1. amorphous As19Ge12S69: ML-r²SCAN+D3 (remark: a learned potential made the glass) predicted gap without tail states 2.33 eV
2. β-In0.5Ga1.5O3/β-Al0.5In0.5GaO3 interface, coherently strained to (001)-oriented β-Ga2O3: an ML model of a dielectric-dependent hybrid+SOC (remark: this method failed a lab check) hole barrier from the first layer into the second -0.10 eV
3. In2Ru2Ge (P4/mbm): ML-DFT (r2SCAN) plasma frequency 3.77 eV
4. HgBeSe2(100) surface (I-42d), from the bulk band edges: ML-DFT (r2SCAN) ionization energy 5.87 eV
5. SmMn4Al8 (I4/mmm): ML-DFT (r2SCAN) (remark: 4f levels left out) predicted band gap 0.00 eV
6. MgB50C2 (P222): ML-DFT (r2SCAN) predicted band gap 1.45 eV
7. titanium(0001)/ML antimony telluride junction: ML-r²SCAN+rVV10 unrelaxed work of separation 4.03 J/m²
8. In0.1875Al0.125Ga0.6875As/In0.625Al0.375P interface, coherently strained to (110)-oriented GaAs: ML-HSE06+SOC (remark: this method failed a lab check) electron barrier from the first layer into the second 0.20 eV